Machine-learning estimates, not calculations

zinc-blende ZnS [No. 216], migration of the Ga interstitial, charge state +3 by ML-DFT (r2SCAN) → migration barrier 1.42 eV
4H-SiC [No. 186], migration of the Ta interstitial, charge state +2 by ML-DFT (r2SCAN) → migration barrier 2.15 eV
Ag, diffusion of the Mo_Ag-V_Ag complex by ML-estimated DFT (r2SCAN) → migration barrier 0.66 eV
rhombohedral LaAlO3 [No. 167], migration of the Au interstitial, charge state +3 by estimated hybrid DFT (HSE06) → migration barrier 2.32 eV
bulk 2H-WS2 [No. 194], migration of the Ge interstitial, charge state +2 by estimated hybrid DFT (HSE06) → migration barrier 1.42 eV
Ge, diffusion of the Ta_Ge-V_Ge complex, charge state +2 by surrogate DFT (r2SCAN) → migration barrier 1.7 eV
corundum Al2O3 [No. 167], migration of the N interstitial, charge state +1 by estimated hybrid DFT (HSE06) → migration barrier 2.76 eV
tetragonal SnO [No. 129], migration of the Ta interstitial, charge state +4 by ML-DFT (r2SCAN) → migration barrier 1.19 eV
GaN, diffusion of the Cd_Ga-V_Ga complex, charge state -4 by ML-predicted DFT (r2SCAN) → migration barrier 2.19 eV
α-quartz GeO2 [No. 152], migration of the Pt interstitial, charge state +1 by ML-estimated DFT (r2SCAN) → migration barrier 0.72 eV
α-quartz SiO2 [No. 154], migration of the Br interstitial, charge state -1 by ML-predicted DFT (r2SCAN) → migration barrier 0.24 eV
ZnTe, migration of the As interstitial, charge state +2 by surrogate DFT (r2SCAN) → migration barrier 0.61 eV
C [Fd-3m], Zn migration by the vacancy mechanism, diamond-cubic, on C's site, paired with a vacancy of C, charge -1 by ML-DFT (r2SCAN) → migration barrier 8.1 eV
rutile SnO2 [No. 136], migration of the Re interstitial, charge state +2 by estimated DFT (r2SCAN) → migration barrier 1.28 eV
zinc-blende BAs [No. 216], migration of the Ti interstitial, charge state +2 by estimated DFT (r2SCAN) → migration barrier 2.54 eV